Gd2HfMgO6 (space group #11), (110) face / ML-r²SCAN+rVV10 / surface energy γ: 1.55 J/m2
GaSb (space group P63mc), (21-30) surface / ML-r²SCAN+rVV10 / surface energy γ: 0.61 J/m2
MgO12Sr3Ti2Zr2 (space group #160), (11-20) face / ML-r²SCAN / surface energy γ: 1.32 J/m2
BiHoIn2O6 (space group #26), (011) face / ML-r²SCAN / surface energy γ: 1.05 J/m2
C9H10AgNO3 (space group #4), (100) face / ML-r²SCAN / surface energy γ: 0.09 J/m2
BeGa3As3Te (space group Pmn21), (010) surface / ML-r²SCAN / surface energy γ: 0.49 J/m2
Au8Mg2Sn2Sr5Zn (space group #115), (102) face / ML-r²SCAN / surface energy γ: 0.68 J/m2
LaO6SbSr2 (space group #14), (010) face / ML-r²SCAN / surface energy γ: 1.08 J/m2